Calculated results with some random noise added

formula	space group	system	functional	remark	result
wurtzite ZnO	-	vacancy-mediated Sn_Zn (V_Zn partner), q = 0	approximate HSE06	-	migration enthalpy (within the (0 0 1) plane) 1.41 eV
GaAs	F-43m	-3 state of the Al_Ga–V_Ga complex, zinc-blende	approximate r2SCAN	-	migration barrier (in all three dimensions) 1.89 eV
ZrSiO4	I41/amd	Cl substituting O and migrating via a O vacancy in the +3 charge state, zircon-type	approximate r2SCAN	-	migration enthalpy (in all three dimensions) 3.57 eV
SiGe	F-43m	Co_int(0), ordered zinc-blende, unpaired electrons: 1	approximate r2SCAN	The lowest form's or the saddle's largest moves, in the smaller cell and then in HSE06, add up to over 0.8 Å, so HSE06's value is less sure; In HSE06 the form with 3 unpaired electrons is 0.11 eV lower, and its own barrier is 0.89 eV	long-range migration barrier (in all three dimensions) 0.3 eV
orthorhombic Si2N2O	-	Mn(i) carrying total charge +2, unpaired electrons: 5	approximate r2SCAN	-	migration enthalpy (along [0 0 1]) 0.93 eV
HfO2	P21/c	+1 state of interstitially diffusing H, monoclinic	approximate r2SCAN	-	migration barrier (within the (1 0 0) plane) 0.01 eV
LiTaO3	-	interstitial C in the -2 charge state, rhombohedral	approximate HSE06	The lowest form's or the saddle's largest moves, in the smaller cell and then in HSE06, add up to over 0.8 Å, so HSE06's value is less sure	migration barrier (in all three dimensions) 0.84 eV
AlN	-	interstitial Ru atom carrying total charge +1, wurtzite, unpaired electrons: 1	approximate r2SCAN	r2SCAN's barrier changed by +0.38 eV from the smaller supercell to the larger, so it may not be converged in the cell's size; The lowest form's or the saddle's largest moves, in the smaller cell and then in HSE06, add up to over 0.8 Å, so HSE06's value is less sure	long-range migration barrier (within the (0 0 1) plane) 1.54 eV
Si	-	diffusing Ti interstitials, q = 0, diamond-cubic, unpaired electrons: 2	approximate r2SCAN	-	migration barrier (in all three dimensions) 1.76 eV
ZnS	F-43m	+3 state of B_int, zinc-blende	approximate r2SCAN	-	kinetic barrier to long-range diffusion (in all three dimensions) 1.16 eV
WS2	P63/mmc	+2 state of interstitially diffusing Mg, bulk 2H	approximate r2SCAN	-	long-range migration barrier (within the (0 0 1) plane) 1.57 eV
TiO2	P42/mnm	F interstitial carrying total charge +1, rutile	approximate r2SCAN	At the highest saddle the closed shell isn't the lowest electronic state	migration barrier (along [1 -1 0]) 2.93 eV
In2O3	-	mobile interstitial Cu with charge +2, bixbyite, unpaired electrons: 1	approximate HSE06	-	long-range migration barrier (in all three dimensions) 0.68 eV
BAs	F-43m	Ta migration by the interstitial mechanism, zinc-blende, charge +1	approximate HSE06	-	migration energy (in all three dimensions) 3.56 eV
ZrO2	P21/c	migration of interstitial Ar, monoclinic, charge 0	approximate r2SCAN	-	long-range migration barrier (within the (1 0 0) plane) 2.54 eV
Y3Al5O12	-	Co on interstitial sites carrying total charge 0, garnet, unpaired electrons: 1	approximate HSE06	-	diffusion barrier (in all three dimensions) 0.54 eV
LaAlO3	R-3c	mobile interstitial Cl in charge state -1, rhombohedral	approximate r2SCAN	The lowest form's or the saddle's largest moves, in the smaller cell and then in HSE06, add up to over 0.8 Å, so HSE06's value is less sure	migration energy (in all three dimensions) 1.12 eV
Ag	Fm-3m	In_Ag + V_Ag complex, fcc	approximate r2SCAN	-	migration barrier (in all three dimensions) 0.92 eV
BN	F-43m	vacancy-mediated titanium diffusion, zinc-blende, on B's site, paired with a vacancy of B, charge -2	approximate r2SCAN	-	rate-limiting migration barrier (in all three dimensions) 4.82 eV
SrTiO3	I4/mcm	substitutional C on the O sublattice diffusing with a O vacancy carrying total charge 0, tetragonal	approximate HSE06	-	kinetic barrier to long-range diffusion (in all three dimensions) 2.31 eV
HfZrO4	-	Pt on interstitial sites with charge 0, ordered ferroelectric	approximate r2SCAN	-	migration barrier (along [1 0 0]) 1.38 eV
HfSiO4	I41/amd	interstitial C diffusion, zircon-type, charge -2	approximate r2SCAN	-	hopping barrier for long-range diffusion (along [1 0 0]) 1.45 eV
CaF2	Fm-3m	B migration by the interstitial mechanism, fluorite-type, charge -1, unpaired electrons: 2	approximate r2SCAN	-	migration energy (in all three dimensions) 1.31 eV
Y2O3	Ia-3	Ag migration by the interstitial mechanism, bixbyite, charge +1	approximate r2SCAN	-	diffusion barrier (in all three dimensions) 0.34 eV